Surrogate-model predictions

Compound  Method  Work of separation (WoS) [J/m^2]
tetragonal MoSi2 (001) covered by cubic SrHg (100)  ML-estimated r2SCAN+rVV10  2.02